Approximate values from a learned model for real and hypothetical materials (not calculations):

iron-niobium-molybdenum-boron metallic glass (60 at.% Fe, 19 at.% Nb, 7 at.% Mo and 14 at.% B) was studied in ML-DFT (r2SCAN) (remark: a learned potential made the glass), where its density equals 7.93 g/cm3. Within ML-DFT (r2SCAN), calcium-titanium-yttrium metallic glass (63 at.% Ca, 30 at.% Ti and 7 at.% Y) (remark: a learned potential made the glass) is found to have a density of 2.22 g/cm3. a-Si35.5Mg3.9O31.5N29 was studied in ML-r2SCAN+rVV10 (remark: a learned potential made the glass), where its density equals 2.75 g/cm3. amorphous Pd67Ti33 oxynitride with 17% N was studied in ML-r2SCAN+rVV10 (remark: a learned potential made the glass), where its density equals 5.54 g/cm3. Within ML-r2SCAN+rVV10, amorphous Ni48Nb19Y17Al16 oxide (remark: a learned potential made the glass) is found to have a density of 5.01 g/cm3. Within ML-r2SCAN+rVV10, a-Hf26.6Ta4Mg3O66.3 (remark: a learned potential made the glass) is found to have a density of 9.00 g/cm3. amorphous Al60Sc23Lu17 oxide was studied in ML-r2SCAN+rVV10 (remark: a learned potential made the glass), where its density equals 4.51 g/cm3. Within ML-r2SCAN+rVV10, a-Nb18.4Si15.7O42.8N23.1 (remark: a learned potential made the glass) is found to have a density of 4.04 g/cm3. a-Zr23.5Hf11.1O58.3N7.2 was studied in ML-r2SCAN+rVV10 (remark: a learned potential made the glass), where its density equals 6.86 g/cm3. a-Si20.3La14.5Ba4.3O49.3N11.6 was studied in ML-r2SCAN+rVV10 (remark: a learned potential made the glass), where its density equals 4.63 g/cm3. Within ML-r2SCAN+rVV10, a-Hf26Zr2.6Ta2.3Si2O67.1 (remark: a learned potential made the glass) is found to have a density of 8.67 g/cm3. Within ML-r2SCAN+rVV10, amorphous yttrium-germanium-sulfur (14 at.% Y, 2 at.% Ge and 84 at.% S) (remark: a learned potential made the glass) is found to have a density of 2.71 g/cm3. a-In20.2Al12.8Zr5.8O61.2 was studied in ML-r2SCAN+rVV10 (remark: a learned potential made the glass), where its density equals 5.56 g/cm3. a-La23.7Ta11.7O64.7 was studied in ML-r2SCAN+rVV10 (remark: a learned potential made the glass), where its density equals 6.98 g/cm3. Within ML-r2SCAN+rVV10, gallium-antimony metallic glass (79 at.% Ga and 21 at.% Sb) (remark: a learned potential made the glass) is found to have a density of 5.78 g/cm3. Within ML-r2SCAN+rVV10, a-Al30.4Y9.6O60 (remark: a learned potential made the glass) is found to have a density of 3.70 g/cm3.